Rough figures, taken from calculations and perturbed at random.

The approximate r²SCAN functional places the trap level E<sub>t</sub> − E<sub>v</sub> (3−/1−) for a complex of a substitutional B impurity at the Si site and a substitutional Ge impurity at the Si site in α-quartz SiO<sub>2</sub> (remark: the host may rearrange around B_Si–Ge_Si(-3); some electrons of B_Si–Ge_Si(-3) may be the host's own; B_Si–Ge_Si(-3) may not be converged) at 6.60 eV.
In the case of a complex of a substitutional Al impurity at the Si site and a substitutional F impurity at the O site in sinoite (Si<sub>2</sub>N<sub>2</sub>O), the metastable trap depth E<sub>c</sub> − E<sub>t</sub> (2−/1−) from approximate HSE is 2.8 eV.
For MgTe/Zn0.5Cd0.5Te on CdTe(001), the valence band discontinuity ΔE<sub>v</sub> (positive if higher in the first layer) at the approximate HSE06 with spin–orbit coupling level of theory is about -0.92 eV.
Approximate HSE trap depth E<sub>c</sub> − E<sub>t</sub> (2−/1−) for a complex of a substitutional Nb impurity at the Zr site and an O vacancy in baddeleyite (ZrO<sub>2</sub>): 0.16 eV.
This section concerns a complex of a substitutional C impurity at the O site and H at an interstitial site in orthorhombic HfO<sub>2</sub> (Pca2<sub>1</sub>, no. 29) (remark: the host may rearrange around C_O–H_i(+7); C_O–H_i(+7) may not be converged; C_O–H_i(+5) may not be converged), whose trap level E<sub>t</sub> − E<sub>v</sub> (5+/7+) in approximate r²SCAN is 1.10 eV.
The predicted E<sub>b</sub> for neutral defects (energy released on pairing) for In on Sn's site next to N on O's site in alpha-SnO (P4/nmm), using approximate HSE, is about -0.29 eV.
Approximate r²SCAN predicts the E<sub>b</sub> for La<sub>Zr</sub><sup>1-</sup> + N<sub>O</sub><sup>1-</sup> ⇌ (La<sub>Zr</sub>-N<sub>O</sub>)<sup>2-</sup> (energy released on pairing) for a complex of a substitutional La impurity at the Zr site and a substitutional N impurity at the O site in baddeleyite (ZrO<sub>2</sub>) to be about -0.30 eV.
Question: For the Sb-doped a-Ti<sub>0.50</sub>(Si,Ge)0.50/Si<sub>0.5</sub>Ge<sub>0.5</sub> contact (wide sample 3, dopant on Si site 1 in plane 5, coordination: 3 Ge + 1 Si), what is the shift in the Schottky barrier for electrons in approximate HSE06 with spin–orbit coupling? Answer: about -0.37 eV.
In this work, the interface segregation energy E<sub>seg</sub> with respect to bulk Ge for Ge on (001)-oriented Si<sub>0.25</sub>Ge<sub>0.75</sub> with S occupying Ge or Si lattice sites at the interface (incorporated dose: 1.59x10^14 at/cm2) (remark: the alloy is an ordered stand-in) at the approximate r²SCAN level is about -0.19 eV.
The entry for cubic InSb (110) covered by cubic La<sub>2</sub>O<sub>3</sub> (110) records the approximate r2SCAN+rVV10 with HSE06 band edges conduction band discontinuity ΔE<sub>c</sub> (positive if higher in the film) as about 2.8 eV.
Our approximate r2SCAN+rVV10 with HSE06 band edges estimate of the Schottky barrier Φ<sub>p</sub> for the cubic LiZn (111)/ferroelectric orthorhombic ZrO<sub>2</sub> (100) contact (remark: this method failed a lab check: a barrier's change between two metals on one substrate) is about 4.83 eV.
In this work, the metastable trap level E<sub>t</sub> − E<sub>v</sub> (1+/2+) for N on O's site next to N on O's site in rutile SnO2 (P42/mnm) at the approximate r²SCAN level is 1.2 eV.
Next is Li on Zn's site next to S on O's site in wurtzite ZnO (P63mc), where approximate HSE puts the trap depth E<sub>c</sub> − E<sub>t</sub> (1−/1+) at 1.2 eV.
Within approximate r²SCAN, the 3D migration energy E<sub>m</sub> (upper bound) for interstitial He diffusion in hexagonal La<sub>2</sub>O<sub>3</sub> (q = 0) (remark: The lowest form's or the saddle's largest moves, in the smaller cell and then in HSE06, add up to over 0.8 Å, so HSE06's value is less sure) comes to 1.93 eV.
For the interface of β-(Al<sub>0.75</sub>In<sub>0.25</sub>)<sub>2</sub>O<sub>3</sub> with β-(Al<sub>0.25</sub>Ga<sub>0.75</sub>)<sub>2</sub>O<sub>3</sub>, (001) orientation, at the in-plane lattice constant of β-Ga<sub>2</sub>O<sub>3</sub>, the conduction band discontinuity ΔE<sub>c</sub> (positive if higher in the second layer) at the approximate dielectric-dependent hybrid with spin–orbit coupling level of theory is about -0.22 eV.
What does approximate HSE06 with spin–orbit coupling give for the E<sub>seg</sub> relative to the bulk of P for Ge in plane 1 (site 3, with 2 Ti and 3 Ge as neighbours) at a contact of amorphous Ti0.50Ge0.50 on Ge, sample 1? -0.8 eV.
For monolayer HfSSe stacked on monolayer PtTeS, approximate r2SCAN+rVV10 with HSE06 band edges gives the conduction band discontinuity ΔE<sub>c</sub> (positive if higher in the top layer) as about 0.53 eV.
Approximate r²SCAN ΔE<sub>m</sub> ([0 1 0] direction) for interstitial P diffusion in θ-Al<sub>2</sub>O<sub>3</sub> (q = -1) (remark: The lowest form's or the saddle's largest moves, in the smaller cell and then in HSE06, add up to over 0.8 Å, so HSE06's value is less sure): about 1.0 eV.
